Formula & Method & Ec − EF at the interface [eV] \\
\hline
Rh(111) on SnO(001) (litharge structure) & ML-r2SCAN+rVV10 with HSE06 band edges & -0.1 \\
TiN(001) deposited on corundum-type Al2O3(11−20) & ML-r2SCAN+rVV10 with HSE06 band edges & 2.5 \\
Re(0001) on Mg-ended KMgF3(001) (cubic perovskite structure) & ML-r2SCAN+rVV10 with HSE06 band edges & 4.7 \\
NiAl(110) deposited on AlF3(01−12) & ML-r2SCAN+rVV10 with HSE06 band edges & 2.1 \\
Pd(001) deposited on ZrSiO4(100) & ML-r2SCAN+rVV10 with HSE06 band edges & 2.6 \\
NiAl(110) on SrMoO4(001) (scheelite structure) & ML-r2SCAN+rVV10 with HSE06 band edges & 0.8 \\
Zr(0001) deposited on zinc blende-type SiC(110) & ML-r2SCAN+rVV10 with HSE06 band edges & 0.6 \\
Zn(0001) deposited on YF3(111) & ML-r2SCAN+rVV10 with HSE06 band edges & 4.0 \\